Surrogate-model predictions

ML-r²SCAN+rVV10 run on I4/mmm Pt2Si(101)/P4132 Nb3Al2C(110) finished: work of separation = 3.61 J/m²
ML-r²SCAN+rVV10 run on Im-3m W(110)/R32 Ni3Se2(01-12) finished: work of separation = 3.18 J/m²